Within ML-r2SCAN+U, NiS8Se2Zn in R-3 is found to have a distance to the next conduction band of its spin of 0.05 eV.
Within ML-r2SCAN+U, CeMo2O8Zr in I-4 is found to have a distance to the next conduction band of its spin of 0.11 eV.
CdCuF5 in Cmme was studied in ML-DFT-r2SCAN, where its distance to the next conduction band of its spin equals 0.02 eV.
Ac2IrO6 in P21/c was studied in ML-DFT-r2SCAN, where its distance to the next conduction band of its spin equals 0.03 eV.
CdBe2MnF8 in C2/m was studied in ML-r2SCAN+U, where its distance to the next conduction band of its spin equals 1.94 eV.
Mg30GaVO32 in P4/mmm was studied in ML-r2SCAN+U, where its distance to the next conduction band of its spin equals 1.04 eV.
Within ML-r2SCAN+U, CoNiSnGeF12 in R-3 is found to have a distance to the next conduction band of its spin of 0.54 eV.
Within ML-r2SCAN+rVV10, Cl6CuSbTl in C2 is found to have a distance to the next conduction band of its spin of 2.47 eV.
O6PuRb2Tl3 in C2/m was studied in ML-r2SCAN+U, where its distance to the next conduction band of its spin equals 0.06 eV.
K4CrI6 in P4/mnc was studied in ML-r2SCAN+U+rVV10, where its distance to the next conduction band of its spin equals 0.04 eV.
CrO8P2Sr in P-1 was studied in ML-r2SCAN+U, where its distance to the next conduction band of its spin equals 2.06 eV.
Within ML-r2SCAN+U, CrNiO6ScV in P21 is found to have a distance to the next conduction band of its spin of 0.01 eV.